# Surrogate-model predictions

Within ML-DFT (r2SCAN), a crystalline W3Ru/a-Al2O3 gate stack (remark: a learned potential made the glass) is found to have a work of separation with slabs frozen at the interface geometry of 2.44 J m⁻². Mo3Ir on amorphous ZrO2 was studied in ML-DFT (r2SCAN) (remark: a learned potential made the glass), where its work of separation with slabs frozen at the interface geometry equals 3.03 J m⁻².